Si₃As₄ (space group P-43m) by ML-r²SCAN -> isotopically pure average lattice thermal conductivity at 300 K (r2SCAN, BTE) 21.5 W/m-K
MnH₂P₂O₇ (space group C2/c) by ML-HSE06 -> heat of formation -2.03 eV atom⁻¹
NaAlS2 (space group I-42d) by ML-r²SCAN -> electronic part of the relative permittivity at the r²SCAN level 3.75
amorphous Y–Si–Al–B–O (13.6 at.% Y, 11.7 at.% Si, 8.7 at.% Al, 3.8 at.% B and 62.3 at.% O) by ML-r2SCAN+rVV10 (remark: a learned potential made the glass) -> E 96 GPa
hexagonal LaSeF (0001) grown on monoclinic Ga₂O₃ (100) by ML-r2SCAN+rVV10 with HSE06 band edges -> valence band offset of LaSeF with respect to Ga₂O₃ 2.68 eV
La₃In₃Ag₂Se₈S₂ (space group P-1) by ML-r²SCAN -> high-frequency dielectric constant 8.1
LiCuCO₃ (space group C2/m) by ML-HSE06 -> static dielectric constant κ 6.30
monolayer HfSe2 on Sn(101) by ML-r2SCAN+rVV10 with HSE06 band edges (remark: this method failed a lab check) -> Schottky barrier Φ_n 0.23 eV
HfSi on InAs(110) by ML-r²SCAN -> areal energy density of the interface 0.87 J/m2
amorphous Si9Se91 by ML-r2SCAN+D3 (remark: a learned potential made the glass) -> energy of formation per atom -0.04 eV atom⁻¹
amorphous GeSiTeSe (atomic ratio Ge:Si:Te:Se = 14:13:8:65) by ML-r2SCAN with HSE06's shift (remark: a learned potential made the glass; this method failed a lab check) -> predicted optical gap E_opt from Tauc extrapolation 1.59 eV
Sb₃AsP₂O₉ (space group Pm) by ML-r²SCAN -> electronic part of the relative permittivity at the r²SCAN level 3.71